Surrogate-model predictions

HfO₂ in P2₁/c, Cu interstitial migration, monoclinic, q = 0 / ML-HSE06 / migration barrier: 2 eV
alpha-Al2O3 in R-3c, C on Al's site next to interstitial Cl / ML-estimated HSE06 / pairing energy (C(Al) (q = -2) + Clᵢ (q = -1) → (C(Al)–Clᵢ) (q = -3), isolated defects minus complex): 2.19 eV